Machine-learning estimates, not calculations

At the ML-DFT-HSE06 level, the complex formed by an iron substitutional on gallium and a chlorine substitutional on nitrogen in gallium nitride (GaN) (remark: shallow levels aren't counted) shows an E(2+/+) - E_VBM of 1.22 eV.
According to estimated DFT-HSE06, the complex formed by an oxygen monovacancy and a silver substitutional on gallium in beta-Ga₂O₃ in C2/m (remark: shallow levels aren't counted) has an E(+/0) - E_VBM of 1.12 eV.
According to ML-predicted DFT-HSE06, the complex formed by a beryllium interstitial defect and a gallium substitutional on oxygen in A-La₂O₃ (remark: shallow levels aren't counted) has an E(-/2-) - E_VBM of 4.5 eV.
At the ML-predicted DFT-HSE06 level, the complex formed by a fluorine interstitial defect and substitutional nitrogen in Ge (remark: shallow levels aren't counted) shows an E(0/2-) - E_VBM of 0.75 eV.
At the ML-predicted DFT-HSE06 level, Y on Si's site next to interstitial O in alpha-quartz SiO2 in P3221 (remark: shallow levels aren't counted) shows an E(0/-) - E_VBM of 2.98 eV.
According to surrogate DFT-HSE06, Ti on Si's site next to Y on Si's site in beta-Si3N4 in P63/m (remark: shallow levels aren't counted) has an E(-/2-) - E_VBM of 4.27 eV.
At the ML-estimated DFT-HSE06 level, the complex formed by an indium substitutional on aluminum and a germanium substitutional on aluminum in aluminum nitride (AlN) (remark: shallow levels aren't counted) shows an E(+/-) - E_VBM of 4.68 eV.
According to surrogate DFT-HSE06, the complex formed by a potassium interstitial defect and a gallium substitutional on carbon in β-SiC (remark: shallow levels aren't counted) has an E(+/0) - E_VBM of 0.73 eV.
According to surrogate DFT-HSE06, Au on Si's site next to interstitial Ni in diamond cubic Si in Fd-3m (remark: shallow levels aren't counted) has an E(+/0) - E_VBM of 0.2 eV.
At the ML-estimated DFT-HSE06 level, S on N's site next to interstitial vanadium (V, which isn't a vacancy) in Si2N2O in Cmc21 (remark: shallow levels aren't counted) shows an E(-/2-) - E_VBM of 6.16 eV.
At the ML-estimated DFT-HSE06 level, S on O's site next to interstitial H in bixbyite In2O3 in Ia-3 (remark: shallow levels aren't counted) shows an E(5+/3+) - E_VBM of 0.53 eV.
According to ML-estimated DFT-HSE06, the complex formed by a tantalum substitutional on gallium and a potassium substitutional on gallium in gallium phosphide (GaP) (remark: shallow levels aren't counted) has an E(2+/+) - E_VBM of 0.07 eV.
At the estimated DFT-HSE06 level, the complex formed by a manganese interstitial defect and a magnesium substitutional on boron in h-BN (remark: shallow levels aren't counted) shows an E(+/0) - E_VBM of 3.32 eV.
According to ML-estimated DFT-HSE06, the complex formed by an antimony substitutional on calcium and an iodine substitutional on fluorine in fluorite CaF₂ (remark: shallow levels aren't counted) has an E(+/-) - E_VBM of 6.43 eV.
According to ML-estimated DFT-HSE06, the complex formed by a hydrogen interstitial defect and a strontium substitutional on tungsten in 2H-WS₂ (remark: shallow levels aren't counted) has an E(0/-) - E_VBM of 0.3 eV.
According to estimated DFT-HSE06, the complex formed by a hydrogen interstitial defect and a tungsten substitutional on zirconium in monoclinic ZrO₂ (remark: shallow levels aren't counted) has an E(2+/+) - E_VBM of 3.25 eV.